| formula | method | remark | work of separation [J/m²] |
|---|---|---|---|
| Pm-3m ZrIr3(110) on R-3c Al2O3(0001) | ML-r2SCAN+rVV10 | this method failed a lab check | 2.27 |
| C2/c Cu6Sn5(001) on C2/m Ni3Sn4(001) | ML-r2SCAN+rVV10 | this method failed a lab check | 1.95 |
| tetragonal Bi2O2Se (103) on top of cubic CdS (111)A | ML-r2SCAN+rVV10 | this method failed a lab check | 0.77 |
| tetragonal BiOF (001) on top of rhombohedral Ba3Nb2O8 (0001) | ML-r2SCAN+rVV10 | this method failed a lab check | 0.45 |
| cubic Ti3AlN (111) on top of cubic Si (111) | ML-r2SCAN+rVV10 | this method failed a lab check | 3.73 |
| Fm-3m KCl(110) on I-42d AgGaS2(101) | ML-r2SCAN+rVV10 | this method failed a lab check | 0.42 |
| tetragonal WSi2 (001) on top of monoclinic ZrS3 (001) | ML-r2SCAN+rVV10 | this method failed a lab check | 0.92 |
| trigonal CaCd2Sb2 (0001) on top of cubic YPtSb (110) | ML-r2SCAN+rVV10 | this method failed a lab check | 1.31 |
| Ccce AuSn4(001) on Fd-3m C(110) | ML-r2SCAN+rVV10 | this method failed a lab check | 2.49 |
| R-3m PtCoO2(0001) on P63mc GaN(11-20), fit 4 | ML-r2SCAN+rVV10 | this method failed a lab check | 3.88 |
| cubic RuAl (110) on top of hexagonal Ru (0001) | ML-r2SCAN+rVV10 | this method failed a lab check | 5.46 |
| Pm-3m YZn(100) on R-3c IrF3(10-11) | ML-r2SCAN+rVV10 | this method failed a lab check | 5.18 |
| cubic SrPd2 (110) on top of tetragonal CuInSe2 (110) | ML-r2SCAN+rVV10 | this method failed a lab check | 1.68 |
| cubic Li (100) on top of orthorhombic Y4C5 (110) | ML-r2SCAN+rVV10 | this method failed a lab check | 1.36 |
| trigonal SrSb2O6 (11-20) on top of tetragonal GeO2 (100) | ML-r2SCAN+rVV10 | this method failed a lab check | 1.20 |
| tetragonal PbTiO3 (100) on top of cubic Sc2O3 (110) | ML-r2SCAN+rVV10 | this method failed a lab check | 2.11 |
| C2/m Ni3Sn4(100) on Pnma SrZnO2(101) | ML-r2SCAN+rVV10 | this method failed a lab check | 1.48 |
| Fm-3m Ir(100) on I23 Bi12GeO20(100) | ML-r2SCAN+rVV10 | this method failed a lab check | 1.72 |
| tetragonal Sn (100) on top of W (110) [Pm-3n] | ML-r2SCAN+rVV10 | this method failed a lab check | 3.49 |
| orthorhombic Mo2C (010) on top of orthorhombic TaB (010) | ML-r2SCAN+rVV10 | this method failed a lab check | 6.05 |
| hexagonal BaAgP (10-12) on top of tetragonal BaSe3 (001) | ML-r2SCAN+rVV10 | this method failed a lab check | 1.28 |
| rhombohedral Sr3P2O8 (01-12) on top of orthorhombic Sr2Ta2O7 (010) | ML-r2SCAN+rVV10 | this method failed a lab check | 1.00 |
| tetragonal Sr2TiO4 (001) on top of orthorhombic Sr2Sn (100) | ML-r2SCAN+rVV10 | this method failed a lab check | 1.01 |
| orthorhombic Cr3C (010) on top of tetragonal BaHI (001) | ML-r2SCAN+rVV10 | this method failed a lab check | 1.06 |